# A fitted model's guesses for possibly hypothetical materials

With ML-r2SCAN, we obtain for Cu2Ag3Al in P-4m2 an interband ε2 (1 eV) of 21.
With ML-r2SCAN, we obtain for Zr2SrGeS2 in P-4m2 an interband ε2 (1 eV) of 10.
With ML-r2SCAN+rVV10, we obtain for La4CuAu2Sn8 in P-62m an interband ε2 (1 eV) of 38.
Calculations on Sr2ZnGe7 in P-4m2 with ML-r2SCAN yield an interband ε2 (1 eV) of 22.
Calculations on ScMoAl in P-6m2 with ML-r2SCAN yield an interband ε2 (1 eV) of 36.
With ML-r2SCAN, we obtain for BaCa2Al2Ge2 in Immm an interband ε2 (1 eV) of 9.
With ML-r2SCAN, we obtain for Al4HfCo5 in P2/m an interband ε2 (1 eV) of 22.
Calculations on Ca4Sn16GeAs in Amm2 with ML-r2SCAN yield an interband ε2 (1 eV) of 71.
With ML-r2SCAN, we obtain for MnPt7Cr2As2 in I4/mmm an interband ε2 (1 eV) of 45.
With ML-r2SCAN, we obtain for BaMgPtGa2 in Imm2 an interband ε2 (1 eV) of 34.
Calculations on Co2NbMgC in P4/mmm with ML-r2SCAN yield an interband ε2 (1 eV) of 26.
Calculations on TaGa4Mo3Pt24 in P-3 with ML-r2SCAN yield an interband ε2 (1 eV) of 48.
Calculations on NbPd9Cu2 in P4/mmm with ML-r2SCAN yield an interband ε2 (1 eV) of 53.
Calculations on BaIrMg2 in R-3m with ML-r2SCAN yield an interband ε2 (1 eV) of 22.
Calculations on Mn3SbTe3 in P63/m with ML-r2SCAN+rVV10 yield an interband ε2 (1 eV) of 19.
With ML-r2SCAN, we obtain for YCu3 in R-3m an interband ε2 (1 eV) of 42.
With ML-r2SCAN, we obtain for Al4AgSn3 in P4/mmm an interband ε2 (1 eV) of 58.
With ML-r2SCAN, we obtain for Dy4RuCd in F-43m an interband ε2 (1 eV) of 40.
With ML-r2SCAN, we obtain for Sm15Lu4GeS25 in Amm2 an interband ε2 (1 eV) of 4.9.
With ML-r2SCAN, we obtain for Ta6FeRh in Pm-3 an interband ε2 (1 eV) of 58.
Calculations on AgRhTeO6 in P-31c with ML-r2SCAN yield an interband ε2 (1 eV) of 7.
Calculations on YPt3Ge in P4mm with ML-r2SCAN yield an interband ε2 (1 eV) of 32.
With ML-r2SCAN, we obtain for Hf2ZnPtN in P4/mmm an interband ε2 (1 eV) of 20.
With ML-r2SCAN, we obtain for Mg3PtZn in Pmmn an interband ε2 (1 eV) of 33.